Surrogate-model predictions

ML-predicted HSE06 predicts that an interstitial Cu atom adjacent to a single Ti atom replacing Hf in monoclinic HfO2 in P21/c has a binding energy (positive if they attract) (Ti_Hf(-2) + Cu_i(-1) → Ti_Hf–Cu_i(-3)) of -0.08 eV.

ML-predicted HSE06 predicts that a nearest-neighbor pair of a Mn atom at an interstitial site and Cl replacing a Si atom in 4H-SiC in P63mc has an energy lowering upon pairing, Cl_Si(+2) + Mn_i(+1) → Cl_Si–Mn_i(+3) of 0.14 eV.